Estimates, from a fitted model

Each compound, then its ML-estimated melting point [kelvin]
TbW = 1900
GeN = 1400
EuSn2 = 1200
Mn2B2TeSe4 = 1200
BrCl3 = 200
orthorhombic Sr5Al6O14 (Cmc21, orthorhombic) = 2000
V2Cr8Ni3O20 = 1900
LaSn2 = 1500
SrH2I2Cl2 = 510
KO4 = 500
Ce26In9Ru8 = 1100
Cs3CeBr6 = 980
CeCdSnS4 = 1400
Ca0.7Sr0.3F2 = 1600
TaGa = 1800
SnHg = 430
Rb3DyCl6 = 1100
BaIn2 = 1200
Li2WS4 = 830
Nb7YO19 = 1700
SnP2 = 930
Mg2Sn3Se5 = 1100
Tb26Ni8Ti9 = 1000
SeMg2 = 1400
LiNO2 = 520
Al7Se10 = 1400
NaMgAlSiSe5 = 1100
Sn7Pd3 = 870
KCeCuSe3 = 1300
Zn0.89Cd0.11O = 1900
SnZn2 = 600
LaCo = 1100